formula; symmetry; method; result
Li2MgSe2O6; R-3m; ML-r2SCAN meta-GGA; basal-plane hole effective mass 5.4 m_0
RbTa9H16C6O7; Pc; ML-r2SCAN + SOC; band gap Eg including spin-orbit coupling (r2SCAN) 0.82 eV
intermetallic Y6CoBi2; P-62m; ML-r2SCAN meta-GGA; imaginary part of the interband dielectric function at 0.5 eV 34.1
C20H28N8Sc2NiSe6; P-1; ML-r2SCAN+rVV10; DOS effective mass md* of the conduction band 7.4 m_0